Estimates, from a fitted model

Property summary for As3KNa4Si: ML-estimated modulus of rigidity, 13.7 GPa.